Neural-network predictions for real and hypothetical materials.

- CaCd(211) surface in Pm-3m, #221: ML-DFT (r2SCAN) work function 3.0 eV
- Er2TeO6 in P321, #150: ML-HSE06+D3 (remark: 4f levels left out) predicted band gap 5.2 eV
- α-elemental chromium, Mn in dilute solid solution: ML-DFT (r2SCAN) heat of solution from its element 0.3 eV
- hexagonal HfB2(10-11) contact on orthorhombic Sr2PdO3(001): ML-r2SCAN+rVV10 with HSE06 band edges (remark: this method failed a lab check) electron barrier 0.6 eV